A fitted model's guesses for possibly hypothetical materials (not first-principles results).

1. Cd$_{2}$Si$_{3}$As$_{3}$P$_{2}$ (space group C2): ML-r2SCAN and r2SCAN+rVV10 static k value 12.7
2. BiPO$_{3}$ (space group Pna2$_{1}$): ML-r2SCAN+D4 static k value 16.0
3. Ba4PtO6 (space group R-3c): ML-r²SCAN static k value 17.5
4. LuLa3O6 (space group P21): ML-HSE06 static k value 19.7